Predictions of a model fitted to DFT for known or invented materials.

We ran ML-HSE on RbKLiH₃ in #11 and found that its estimated VBM–CBM gap is 4.30 eV.
We ran ML-HSE on CaZnO₂ in #4 and found that its estimated VBM–CBM gap is 3.72 eV.
When C₃₀H₂₆N₁₂S₂ in #2 is calculated with ML-HSE, the estimated VBM–CBM gap is 2.82 eV.
When ZrSb2O7 in P63/m is calculated with an ML model of an optimally tuned hybrid with spin-orbit coupling, the estimated VBM–CBM gap is 5.75 eV.
We ran ML-HSE on Zr₂Zn₃(PO₄)₂(TeO₃)₂ in #14 and found that its estimated VBM–CBM gap is 4.90 eV.
We ran ML-HSE on Nb2N4O15 in P-1 and found that its estimated VBM–CBM gap is 4.48 eV.
We ran ML-HSE on K₅AuF₈ in #82 and found that its estimated VBM–CBM gap is 3.94 eV.
We ran ML-HSE on B₁₂H₁₂Cl₂HgGe₂ in #2 and found that its estimated VBM–CBM gap is 3.72 eV.